{"compound": "amorphous Si89La9Ti2 oxide", "method": "ML-r2SCAN", "remark": "a learned potential made the glass", "ΔE_form [eV/atom]": -3.00}
{"compound": "melt-quenched amorphous Si₁₇.₉La₈.₇Al₅.₈Sc₄O₆₃.₆", "method": "ML-r2SCAN", "remark": "a learned potential made the glass", "ΔE_form [eV/atom]": -3.26}
{"compound": "melt-quenched amorphous GeSiSeS (atomic ratio Ge:Si:Se:S = 40:15:19:26)", "method": "ML-r²SCAN+D3", "remark": "a learned potential made the glass", "ΔE_form [eV/atom]": -0.18}
{"compound": "amorphous Si75Mg21Sr4 oxide", "method": "ML-r2SCAN", "remark": "a learned potential made the glass", "ΔE_form [eV/atom]": -2.93}
{"compound": "amorphous Ge39Sb8Se53", "method": "ML-r²SCAN+D3", "remark": "a learned potential made the glass", "ΔE_form [eV/atom]": -0.13}
{"compound": "melt-quenched amorphous Si–Ta–O–N (26.6 at.% Si, 6.6 at.% Ta, 60.8 at.% O and 6 at.% N)", "method": "ML-r2SCAN", "remark": "a learned potential made the glass", "ΔE_form [eV/atom]": -2.70}
{"compound": "melt-quenched amorphous GaGeSbTeS (atomic ratio Ga:Ge:Sb:Te:S = 7:33:8:26:26)", "method": "ML-r²SCAN+D3", "remark": "a learned potential made the glass", "ΔE_form [eV/atom]": -0.13}
{"compound": "melt-quenched amorphous Al₂₆Sr₉.₆Sc₆.₃O₅₈.₁", "method": "ML-r2SCAN", "remark": "a learned potential made the glass", "ΔE_form [eV/atom]": -3.26}
{"compound": "amorphous Si77Y16Al7 oxide", "method": "ML-r2SCAN", "remark": "a learned potential made the glass", "ΔE_form [eV/atom]": -3.05}
{"compound": "melt-quenched amorphous Ge–Al–Ti–O–N (31.2 at.% Ge, 3.7 at.% Al, 2.2 at.% Ti, 44 at.% O and 18.9 at.% N)", "method": "ML-r2SCAN", "remark": "a learned potential made the glass", "ΔE_form [eV/atom]": -1.73}
{"compound": "amorphous Ti53Ga47 oxide", "method": "ML-r2SCAN", "remark": "a learned potential made the glass", "ΔE_form [eV/atom]": -2.61}
{"compound": "melt-quenched amorphous AlGaSe (atomic ratio Al:Ga:Se = 15:14:71)", "method": "ML-r²SCAN+D3", "remark": "a learned potential made the glass", "ΔE_form [eV/atom]": -0.44}
{"compound": "amorphous Si69Y17Ti8Mg6 oxide", "method": "ML-r2SCAN", "remark": "a learned potential made the glass", "ΔE_form [eV/atom]": -3.08}
{"compound": "melt-quenched amorphous Al₂₄.₈Sr₁₁.₆Si₅O₅₈.₇", "method": "ML-r2SCAN", "remark": "a learned potential made the glass", "ΔE_form [eV/atom]": -3.18}
{"compound": "melt-quenched amorphous Y–Si–La–O–N (24.6 at.% Y, 12.5 at.% Si, 1.9 at.% La, 53.7 at.% O and 7.3 at.% N)", "method": "ML-r2SCAN", "remark": "a learned potential made the glass", "ΔE_form [eV/atom]": -3.28}
{"compound": "melt-quenched amorphous Ge–Al–Y–O–N (24 at.% Ge, 12 at.% Al, 4 at.% Y, 36 at.% O and 24 at.% N)", "method": "ML-r2SCAN", "remark": "a learned potential made the glass", "ΔE_form [eV/atom]": -1.87}
{"compound": "melt-quenched amorphous Al₁₅.₈Si₁₂.₄La₉.₄O₆₂.₅", "method": "ML-r2SCAN", "remark": "a learned potential made the glass", "ΔE_form [eV/atom]": -3.24}
{"compound": "melt-quenched amorphous Mg₂₅.₇Y₁₉.₄O₅₄.₉", "method": "ML-r2SCAN", "remark": "a learned potential made the glass", "ΔE_form [eV/atom]": -3.12}
{"compound": "melt-quenched amorphous Si₂₃.₆Mg₁₀.₅Al₃.₄O₆₂.₆", "method": "ML-r2SCAN", "remark": "a learned potential made the glass", "ΔE_form [eV/atom]": -2.93}
{"compound": "melt-quenched amorphous Si₂₉.₁Mg₄.₅Ta₁O₆₅.₃", "method": "ML-r2SCAN", "remark": "a learned potential made the glass", "ΔE_form [eV/atom]": -2.90}
{"compound": "amorphous Al64Ga22La14 oxide", "method": "ML-r2SCAN", "remark": "a learned potential made the glass", "ΔE_form [eV/atom]": -3.05}
{"compound": "melt-quenched amorphous Al–Sr–O–N (25.1 at.% Al, 20.5 at.% Sr, 46.8 at.% O and 7.6 at.% N)", "method": "ML-r2SCAN", "remark": "a learned potential made the glass", "ΔE_form [eV/atom]": -2.83}
{"compound": "melt-quenched amorphous GaGeAsSeS (atomic ratio Ga:Ge:As:Se:S = 8:12:37:36:7)", "method": "ML-r²SCAN+D3", "remark": "a learned potential made the glass", "ΔE_form [eV/atom]": -0.13}
{"compound": "melt-quenched amorphous GeSiAsSeS (atomic ratio Ge:Si:As:Se:S = 26:7:20:18:29)", "method": "ML-r²SCAN+D3", "remark": "a learned potential made the glass", "ΔE_form [eV/atom]": -0.17}